Machine-learning estimates, not calculations

Calculations on B replacing Si next to a F interstitial defect in 4H-SiC with surrogate HSE06 yield a binding energy Eb (positive = bound) for B_Si^- + F_i^+ -> (B_Si–F_i)^0 of 1.92 eV.